Approximate values from a learned model (not simulated directly):

We ran ML-r²SCAN+rVV10 on Ba3CaSe3S (Pnnm) and found that its CBM effective mass is 0.46 m0.
When trigonal Pr2O2Se(01-11)/cubic FeSi(100) is calculated with ML-r²SCAN+rVV10 with HSE06 band edges (remark: 4f levels left out), the valence-band edge of Pr2O2Se above that of FeSi is -0.92 eV.
When TaB2 on GaN(0001) is calculated with ML-DFT (r2SCAN), the specific interfacial energy is -0.04 J/m^2.
We ran ML-DFT (r2SCAN) on a (0001) slab of Ca2O(OH)2 (P-3m1) and found that its ionization potential is 4.51 eV.